Surrogate-model predictions

Bi (0001) bonded to LaScO3 (100) (orthorhombic perovskite structure)
functional: ML-r2SCAN+rVV10
remark: this method failed a lab check: a work of adhesion's change between two substrates
ideal work of separation (W_sep): 0.44 J m⁻²

CuPd(110) on YOF(0001) (rhombohedral oxyfluoride structure)
functional: ML-r2SCAN+rVV10
remark: this method failed a lab check: a work of adhesion's change between two substrates
ideal work of separation (W_sep): 0.54 J m⁻²

film of TbHg (111) on Nb2GaC (0001)
functional: ML-r2SCAN+rVV10
separation work: 3.22 J m⁻²

film of CoPt (001) on InTe (100)
functional: ML-r2SCAN+rVV10
separation work: 2.38 J m⁻²

film of SrSn2As2 (0001) on YOF (0001)
functional: ML-r2SCAN+rVV10
remark: this method failed a lab check: work of separation
separation work: 0.24 J m⁻²

Fddd TiGe2(010) on P4/mmm FePd(001)
functional: ML-r2SCAN+rVV10
separation work: 3.47 J m⁻²

P-6m2 InSe(0001) on F-43m AlP(111)A
functional: ML-r2SCAN+rVV10
separation work: 0.44 J m⁻²

Pnma Ir2Si(001) on P63/mmc Be(0001)
functional: ML-r2SCAN+rVV10
separation work: 3.79 J m⁻²